formula; space group; system; method; remark; result
Ni (111)–ZrSe₂ monolayer interface; -; -; ML-r²SCAN+rVV10 with HSE06 band edges; this method failed a lab check; n-type SBH 0.30 eV
BaAc2(PtO3)4; P-1; -; ML-r²SCANh; -; electronic contribution to the dielectric constant 5.11
GaP (110) grown on Te₂O₅ (100); -; -; ML-r²SCAN+rVV10; this method failed a lab check; interfacial work of separation 1.52 J m⁻²
amorphous Ge₂₆B₂₇Se₄₇; -; -; an ML model of a learned potential; -; density 4.03 g/cm³
Al₄Ga₂Co₃Cl₂₄; Pbcn, orthorhombic; -; ML-HSE06; -; electronic contribution to the dielectric constant 2.75
CaSr₆MnO₈; P4/mmm, tetragonal; -; ML-HSE06; -; predicted energy gap 3.72 eV
Zn₂CaF₆; P4₂/mnm, tetragonal; -; ML-r²SCAN+U; -; valence-band hole effective mass 2.97 m0
In₀.₆₂₅Al₀.₃₇₅As₀.₉₃₇₅P₀.₀₆₂₅/ZnSe₀.₈₇₅Te₀.₁₂₅ heterojunction (substrate: InP(001)); -; -; ML-HSE06 + SOC; this method failed a lab check; conduction-band edge of the second layer above that of the first layer 0.22 eV
AgMg2AlS4; P1; N on S's site; ML-DD-RSH-CAM; further charges may be stable; (0/-) level relative to the valence band maximum 1.52 eV
amorphous Ge₃₀C₃₁N₃₉ (ρ = 3.256 g/cm³); -; -; ML-r²SCAN+rVV10; a learned potential made the glass; Young's modulus 326 GPa
amorphous 40.8Y₂O₃·33.8SiO₂·15.5GeO₂·9.9HfO₂; -; -; ML-r²SCAN with HSE06's shift; "a learned potential made the glass; this method failed a lab check"; predicted Eg (Tauc) 5.65 eV
Sr₂MgWO₆ (strontium magnesium tungstate); P2₁/c, monoclinic; Nb_W, at the defect's most favorable μ limit; ML-r²SCAN with HSE06 band edges; further charges may be stable; formation energy with the Fermi level at midgap 0.36 eV
Cu₁₆Cd₇CoO₃₂ (110) surface; C2, monoclinic; -; ML-r²SCAN+U+rVV10; -; ionization potential 6.06 eV
Tl₂InBSe₄; Cmm2, orthorhombic; -; ML-r²SCAN; -; static dielectric constant ε0 24.1
amorphous Ge10As4S78Se8; -; -; ML-r²SCAN+D3; a learned potential made the glass; predicted electronic band gap ignoring tail states 2.30 eV
monolayer BiOBr on graphite; -; -; ML-r²SCAN+rVV10; -; work of adhesion W_adh for rigid separation 0.26 J m⁻²